According to ML-r2SCAN, ZnCdP4F16 (R-3m) has an estimated least direct gap with spin-orbit coupling of 5.45 eV.

According to ML-r2SCAN, tetragonal Sr16Ge16O47S (I4/mmm) has an estimated least direct gap with spin-orbit coupling of 0.74 eV.

According to ML-r2SCAN, Zn3WO6 (C2/c) has an estimated least direct gap with spin-orbit coupling of 2.75 eV.

According to ML-GW (G0W0 from r²SCAN), rhombohedral Ho2TeMo2S7Cl2 (R3m) (remark: 4f levels left out) has an estimated least direct gap with spin-orbit coupling of 1.92 eV.

According to ML-r²SCAN+rVV10, monoclinic CsSrNbSe4 (P2_1/m) has an estimated least direct gap with spin-orbit coupling of 2.08 eV.

According to ML-HSE06, CsInSe2 (C2/c) has an estimated least direct gap with spin-orbit coupling of 2.72 eV.

At the ML-GW (G0W0 from r²SCAN) level, tetragonal SrMg4O5 (I4/mmm) shows an estimated least direct gap with spin-orbit coupling of 5.89 eV.

According to ML-r2SCAN, triclinic ordered Rb0.75Na0.25TlCdF4 (P1) has an estimated least direct gap with spin-orbit coupling of 3.99 eV.